Neural-network predictions for known or invented materials.

ML-DFT-r2SCAN run on a-Al2O3 with a crystalline W3SnN4 metal gate (remark: a learned potential made the glass) finished: W_sep (unrelaxed) = 0.95 J/m^2